Rough figures, taken from calculations and perturbed at random

We ran approximate DFT-HSE06 on Ge on Ga's site next to Zn on Ga's site in beta-Ga2O3 (C2/m) and found that its association energy for (Ge(Ga)-Zn(Ga))^•• from Ge(Ga)^• + Zn(Ga)^• (energy cost of separating the pair) is -0.21 eV.